crystal	method	remark	Young's modulus E [GPa]
amorphous Hf61Ba33Ti6 oxide	ML-r2SCAN+rVV10	a learned potential made the glass	84
amorphous As25Zn24Ge51	ML-r2SCAN+rVV10	a learned potential made the glass	65
amorphous La68Ta32 oxide	ML-r2SCAN+rVV10	a learned potential made the glass	84
amorphous As21Sb11Ge11Se57	ML-r2SCAN+rVV10	a learned potential made the glass	16.6
amorphous As31La5Se64	ML-r2SCAN+rVV10	a learned potential made the glass	16.2
amorphous Ge38Zr8S43Te11	ML-r2SCAN+rVV10	a learned potential made the glass	31.4
Ir63P26Ta11 glass	ML-r2SCAN	a learned potential made the glass; the modulus is about 15% above a fully relaxed glass's	166
amorphous C98H2 (2.424 g/cc)	ML-r2SCAN+rVV10	a learned potential made the glass	331
amorphous Sn64In21W15 oxide	ML-r2SCAN+rVV10	a learned potential made the glass	109
amorphous Ni81Hf19 oxide	ML-r2SCAN+rVV10	a learned potential made the glass	115
amorphous Nb86Si14 oxide	ML-r2SCAN+rVV10	a learned potential made the glass	62
amorphous Al35B32Ta21H12 oxide	ML-r2SCAN+rVV10	a learned potential made the glass	79
amorphous 75.8TeO2-24.2Bi2O3 (mol%)	ML-r2SCAN+rVV10	a learned potential made the glass	41.3
amorphous 67Y2O3-27.2Ta2O5-5.8SiO2 (mol%)	ML-r2SCAN+rVV10	a learned potential made the glass	111
amorphous Sb31Zn21Te48	ML-r2SCAN+rVV10	a learned potential made the glass	27.0
amorphous Si59Li31Co10	ML-r2SCAN	a learned potential made the glass; the modulus is about 15% above a fully relaxed glass's	79
amorphous Hf0.71Al0.16Mg0.13O0.84N0.633	ML-r2SCAN+rVV10	a learned potential made the glass	161
amorphous Ti42Nb41B17 oxide	ML-r2SCAN+rVV10	a learned potential made the glass	84
amorphous P59La21Al20	ML-r2SCAN	a learned potential made the glass; the modulus is about 15% above a fully relaxed glass's	66
amorphous 83ZrO2-11.7Al2O3-5.3Ta2O5 (mol%)	ML-r2SCAN+rVV10	a learned potential made the glass	139
amorphous Si0.97Lu0.03O0.832N0.768	ML-r2SCAN+rVV10	a learned potential made the glass	156
amorphous Zr0.54Si0.46O0.706N0.863	ML-r2SCAN+rVV10	a learned potential made the glass	149
amorphous Si46La42B12 oxide	ML-r2SCAN+rVV10	a learned potential made the glass	71
amorphous Co67B16P17	ML-r2SCAN	a learned potential made the glass; the modulus is about 15% above a fully relaxed glass's	181
amorphous Ni70Zr27S3	ML-r2SCAN	a learned potential made the glass; the modulus is about 15% above a fully relaxed glass's	112
amorphous 32.6La2O3-51.9TiO2-15.6Sc2O3 (mol%)	ML-r2SCAN+rVV10	a learned potential made the glass	100
amorphous In38Sn31Zn19Hf12 oxide	ML-r2SCAN+rVV10	a learned potential made the glass	117
amorphous P33Ge67 (3.016 g/cc)	ML-r2SCAN+rVV10	a learned potential made the glass	126
amorphous Al0.66La0.34O0.644N0.571	ML-r2SCAN+rVV10	a learned potential made the glass	122
Zr49Ni41Mo10 glass	ML-r2SCAN	a learned potential made the glass; the modulus is about 15% above a fully relaxed glass's	87
amorphous 43ZrO2-38SnO2-19GeO2 (mol%)	ML-r2SCAN+rVV10	a learned potential made the glass	119
amorphous 46Ta2O5-54TeO2 (mol%)	ML-r2SCAN+rVV10	a learned potential made the glass	73